These notes report only estimates from a machine-learned model of what the named methods would give, not calculations or measurements. Some random noise has been added.

Note on substitutional N in the interfacial region of amorphous Ti0.8Si0.2O2/SiGe(001) (remark: an idealized interface; a learned potential made the glass): interfacial segregation energy (energy at the preferred interface site, taking the semiconductor interior as zero) with ML-predicted r2SCAN is -1.8 eV.
Note that the ML-predicted r2SCAN best-site segregation energy (interface minus semiconductor interior) for one C atom in an interstitial position at the Lu (hcp)/Si(110) interface (remark: an idealized interface) is -3.0 eV.
ML-predicted r2SCAN puts the segregation energy per atom (most stable interface position minus a position inside the semiconductor) for the Zr interstitial at an interface site in the Li/Ge(110) stack (remark: an idealized interface) at -2.3 eV.
Here the defect-defect binding energy for Y on the Sn sublattice immediately neighbouring an interstitial Fe atom in SnO (P4/nmm) (remark: all defects neutral) is given by ML-predicted HSE06 as about -0.24 eV.
In ML-predicted r2SCAN+rVV10, the relaxed work of adhesion associated with TiN(001) in contact with N-ended ε-Fe2N-type Ta2N(-12-11) across an interface containing N impurities at 1.4e15 cm⁻² (remark: this method has passed no lab check, and failed one on pairs that react) is about 0.5 J/m².
In this work, the work of separation (relaxed, with the impurity staying on whichever surface gives the lower energy) for Al3Sc(111) bonded to YOF(0001) (rhombohedral oxyfluoride structure) with an amount of O equivalent to 0.75 ML in between (remark: not checked against measurements) at the ML-predicted r2SCAN level is 0.89 J/m².
[ML-predicted r2SCAN] The bulk-to-interface transfer energy (dopant energy at the best interface site minus that in the semiconductor) for the Eu/Si(001) interface with an interstitial O atom (remark: an idealized interface) is about -2.4 eV.
For a vacancy left by a missing W atom as a nearest neighbour of a single Na atom replacing W in WSe2 (P63/mmc), the pair binding energy (energy of the isolated neutral defects minus that of the neutral pair) at the ML-predicted HSE06 level of theory is 0.58 eV.
Question: For In(101) on Mo2N(100) (anti-anatase structure) with H impurities at 1.3e15 cm⁻² where the two meet (remark: this method has passed no lab check, and failed one on pairs that react), what is the work of separation (relaxed, with the impurity staying on whichever surface gives the lower energy) in ML-predicted r2SCAN+rVV10? Answer: 0.8 J/m2.
Evaluating the dopant segregation energy for one C atom in an interstitial position where Ni3Sn4 (relaxed from COD 2106093) meets Si(001) (remark: an idealized interface) with ML-predicted r2SCAN gives about -1.9 eV.
Result for a defect pair in rock-salt MgO with an interstitial N atom next to a single F interstitial, ML-predicted HSE06 level, binding energy (neutral pair relative to its separate neutral parts, positive if bound): 1.4 eV.
Within ML-predicted HSE06, the defect binding energy (pair and separate parts all uncharged, positive means bound) for As occupying one Ge site immediately neighbouring Mo on a host lattice site in germanium comes to 1.5 eV.
